Formula	Symmetry	Case	Theory	Remark	Result
amorphous SiO2/HfO2 with a mixed-oxide dipole layer (50% Sm, 50% U)	-	-	ML-r²SCAN	a learned potential made the glass; this method failed a lab check; the HfO2 is largely crystalline	shift in threshold voltage -0.241 V
Lu4O12Ti3	P-1, #2	-	ML-r²SCAN	-	isotropic average of the lattice thermal conductivity tensor at 300 K without isotopic disorder (phonon Boltzmann equation, r2SCAN meta-GGA) 3.9 W m⁻¹ K⁻¹
amorphous Ca0.7Si0.3O1.11N0.12 deposited on GaN	-	-	ML-r2SCAN with hybrid band edges	a learned potential made the glass; this method failed a lab check	conduction band offset (insulator minus the semiconductor) 1.81 eV
Ag3As2RuTi9	P2_1/m, #11	-	ML-r²SCAN	-	predicted electronic band gap 0.00 eV
CsGaTe2	I-42d, #122	-	ML-HSE06	-	ΔEf -0.84 eV/atom
Dy2Se3	Fddd, #70	-	ML-HSE06 with spin-orbit coupling	4f levels left out	predicted electronic band gap 1.89 eV
MgO(100)/ZnSiN2(010) heterojunction	-	-	ML-r2SCAN+rVV10 with HSE06 band edges	-	Ev(film) - Ev(substrate) -1.36 eV
Sb3YZn3	P6_3/mmc, #194	Zn_Y defect, in the growth limit that most favours this defect	ML-r2SCAN with HSE06 band edges	further charges may be stable	defect formation energy E^f for a mid-gap Fermi level 0.61 eV
amorphous Fe53Ta21P16W10	-	-	ML-r²SCAN	a learned potential made the glass	mass density 11.35 g/cm³
Ir3Mn on amorphous HfO2	-	-	ML-r²SCAN	a learned potential made the glass; this method failed a lab check	effective work function 4.64 eV
a-Si–Al–O–N (30.5 at.% Si, 6.3 at.% Al, 48.7 at.% O and 14.5 at.% N)	-	-	ML-r2SCAN+rVV10	a learned potential made the glass	mass density 2.56 g/cm³
amorphous Sb15Ga22Si13S44Se6	-	-	ML-r2SCAN+D3	a learned potential made the glass	predicted bandgap energy with band tails omitted 1.80 eV
CdP4Zn	F222, #22	-	ML-r2SCANh	-	static relative permittivity 11.8
a-Al–P–Sr–O (21.7 at.% Al, 12.1 at.% P, 1.8 at.% Sr and 64.5 at.% O)	-	-	ML-r2SCAN with HSE06's shift	a learned potential made the glass; this method failed a lab check	predicted optical band gap (Tauc) 6.66 eV
S2SeSr3	P-3m1, #164	-	ML-r2SCAN+rVV10	-	electron band mass 0.41 m_0
ITe2 (2L)	-	-	ML-r2SCAN+rVV10	this method failed a lab check	work of adhesion 0.300 J/m²
tetragonal CoH5Mg2	-	(100) slab, from the bulk band edges	ML-HSE06	-	VBM depth below vacuum 4.21 eV
a-B–Si–Ge–O (18.2 at.% B, 16.7 at.% Si, 1.5 at.% Ge and 63.6 at.% O)	-	-	ML-r2SCAN+rVV10	a learned potential made the glass	Young modulus 38.0 GPa
amorphous Zr0.8La0.2O1.9 deposited on 4H-SiC	-	-	ML-r2SCAN with hybrid band edges	a learned potential made the glass; this method failed a lab check	conduction band offset (insulator minus the semiconductor) 0.32 eV
Al2GeMgN4	Pccn, #56	-	ML-HSE06 with spin-orbit coupling where it matters, averaged at 300 K, over all directions	-	direction-averaged hole mass from HSE06 1.61 m_0
crystalline Mo3Zr on amorphous Al2O3	-	-	ML-r²SCAN	a learned potential made the glass; this method failed a lab check	effective work function 3.95 eV
Cs2F5Ni	P4/mmm, #123	-	ML-r2SCAN+U	-	electron band mass 9.8 m_0
IrO2 on top of AlGaN2(0001)	-	-	ML-r2SCAN with HSE06 band edges	this method failed a lab check	electron Schottky barrier 2.01 eV
a-Se17Si46Te14Ti23	-	-	ML-r2SCAN+rVV10	a learned potential made the glass	mass density 3.92 g/cm³